Machine-learning estimates for real and hypothetical materials (not first-principles results)

Calculations on Fe3Ge2O8 [Cmce, no. 64] with ML-r²SCAN+U (remark: without LO-TO splitting) yield a highest optical phonon frequency at Γ of 825 cm⁻¹.
Calculations on La2Al3SiNiN7 [C2/c, no. 15] with ML-r²SCAN (remark: without LO-TO splitting) yield a highest optical phonon frequency at Γ of 928 cm⁻¹.
Calculations on Ra3Te2O9 [P63/mmc, no. 194] with ML-r²SCAN (remark: without LO-TO splitting) yield a highest optical phonon frequency at Γ of 753 cm⁻¹.
Calculations on Ti7TaC8 [Fm-3m, no. 225] with ML-r²SCAN (remark: without LO-TO splitting) yield a highest optical phonon frequency at Γ of 738 cm⁻¹.
Calculations on AgZn2YS4 [I-42m, no. 121] with ML-r²SCAN (remark: without LO-TO splitting) yield a highest optical phonon frequency at Γ of 338 cm⁻¹.
Calculations on HfAsPH2RuO10 [P21/c] with ML-r²SCAN (remark: without LO-TO splitting) yield a highest optical phonon frequency at Γ of 3351 cm⁻¹.
Calculations on Sr3BiF3 [R-3] with ML-r²SCAN+rVV10 (remark: without LO-TO splitting) yield a highest optical phonon frequency at Γ of 282 cm⁻¹.
Calculations on NaGaTe2 [I4/mcm, no. 140] with ML-r²SCAN+rVV10 (remark: without LO-TO splitting) yield a highest optical phonon frequency at Γ of 231 cm⁻¹.
Calculations on GdOI [P4/nmm, no. 129] with ML-r²SCAN+rVV10 (remark: without LO-TO splitting) yield a highest optical phonon frequency at Γ of 501 cm⁻¹.
With ML-r²SCAN+U, we obtain for SrGd2Mg3P4O17 [P21] (remark: without LO-TO splitting) a highest optical phonon frequency at Γ of 1134 cm⁻¹.
Calculations on Cu2HgGeSeS3 [Cm, no. 8] with ML-r²SCANh (remark: without LO-TO splitting) yield a highest optical phonon frequency at Γ of 372 cm⁻¹.
Calculations on C22H18O6 [C2] with ML-r²SCAN+rVV10 (remark: without LO-TO splitting) yield a highest optical phonon frequency at Γ of 3283 cm⁻¹.
Calculations on K4U3PuO12 [C2/m, no. 12] with ML-r²SCAN+U (remark: without LO-TO splitting) yield a highest optical phonon frequency at Γ of 745 cm⁻¹.
Calculations on Y2CuSnO6 [R3, no. 146] with ML-r²SCAN+U (remark: without LO-TO splitting) yield a highest optical phonon frequency at Γ of 629 cm⁻¹.
Calculations on CaNiGe2O6 [P21/c] with ML-HSE06 (remark: without LO-TO splitting) yield a highest optical phonon frequency at Γ of 872 cm⁻¹.
Calculations on Sr2Mg18In2BiF [R-3, no. 148] with ML-r²SCAN (remark: without LO-TO splitting) yield a highest optical phonon frequency at Γ of 300 cm⁻¹.
With ML-r²SCAN+U, we obtain for Mo2VF6 [P42/mnm, no. 136] (remark: without LO-TO splitting) a highest optical phonon frequency at Γ of 527 cm⁻¹.
Calculations on K2Rb4Gd3Mo3P3O24 [Pm, no. 6] with ML-r²SCAN (remark: without LO-TO splitting) yield a highest optical phonon frequency at Γ of 1112 cm⁻¹.
With ML-r²SCAN, we obtain for CaFe2P2 [I4/mmm, no. 139] (remark: without LO-TO splitting) a highest optical phonon frequency at Γ of 371 cm⁻¹.
With ML-r²SCAN, we obtain for Ca2Eu2Ti14Mo6N23 [P21, no. 4] (remark: without LO-TO splitting) a highest optical phonon frequency at Γ of 719 cm⁻¹.
With ML-r²SCAN, we obtain for Rb2NiSe3 [P21/m, no. 11] (remark: without LO-TO splitting) a highest optical phonon frequency at Γ of 298 cm⁻¹.
Calculations on CsHf2BiMoSe8 [P4/nmm, no. 129] with ML-r²SCAN (remark: without LO-TO splitting) yield a highest optical phonon frequency at Γ of 256 cm⁻¹.
With ML-r²SCAN, we obtain for Ba2SrC4N2 [P21/c] (remark: without LO-TO splitting) a highest optical phonon frequency at Γ of 1967 cm⁻¹.
Calculations on Ba3LaMn2W2O12 [P1, no. 1] with ML-r²SCAN+U (remark: without LO-TO splitting) yield a highest optical phonon frequency at Γ of 796 cm⁻¹.
With ML-r²SCAN, we obtain for Sc4AlInN6 [C2, no. 5] (remark: without LO-TO splitting) a highest optical phonon frequency at Γ of 631 cm⁻¹.
With ML-r²SCAN+rVV10, we obtain for CsLaSe2 [R-3m, no. 166] (remark: without LO-TO splitting) a highest optical phonon frequency at Γ of 167 cm⁻¹.
With ML-PBEsol+U, we obtain for Lu2FeTiO6 [P-1, no. 2] (remark: without LO-TO splitting) a highest optical phonon frequency at Γ of 684 cm⁻¹.
Calculations on SrMn2As2 [P-3m1, no. 164] with ML-r²SCAN+rVV10 (remark: without LO-TO splitting) yield a highest optical phonon frequency at Γ of 222 cm⁻¹.
Calculations on K4Ca2V2Cu2TeS9 [Fddd, no. 70] with ML-r²SCAN+rVV10 (remark: without LO-TO splitting) yield a highest optical phonon frequency at Γ of 486 cm⁻¹.
With ML-r²SCAN, we obtain for RbZnAs [F-43m, no. 216] (remark: without LO-TO splitting) a highest optical phonon frequency at Γ of 188 cm⁻¹.
Calculations on Sr5Bi2O2 [P4/mmm, no. 123] with ML-r²SCAN (remark: without LO-TO splitting) yield a highest optical phonon frequency at Γ of 359 cm⁻¹.
With ML-r²SCAN, we obtain for Sc5Ag [C2/m] (remark: without LO-TO splitting) a highest optical phonon frequency at Γ of 227 cm⁻¹.